Properties predicted by machine learning for known or invented materials (not simulated directly).

Th3Pd4 in R-3
functional: ML-r2SCAN meta-GGA
DOS at the Fermi level: 0.69 per eV per atom

Y4Sc2Se3S6 in Immm
functional: ML-rev-vdW-DF2
predicted minimum direct band gap: 1.4 eV